Neural-network predictions for real and hypothetical materials (not simulated directly):

With ML-r2SCAN+rVV10, we obtain for a film of ZrC (100) on Rb$_{2}$S$_{3}$ (010) (remark: this method failed a lab check) a work of separation per unit area of 0.61 J m-2.
With ML-r2SCAN, we obtain for AuPb2 on AlSb(001) an interfacial energy of 0.48 J m-2.
Calculations on PdAs$_{2}$ (100) on an YBO$_{3}$ (100) substrate with ML-r2SCAN+rVV10 with HSE06 band edges (remark: this method failed a lab check) yield an electron injection barrier of 3.73 eV.
Calculations on W$_{H}$ in C$_{18}$H$_{32}$CuN$_{2}$O$_{8}$P$_{2}$ in P-1 with ML-DD-RSH-CAM (remark: further charges may be stable) yield a (-/0) charge transition level above the VBM of 4.77 eV.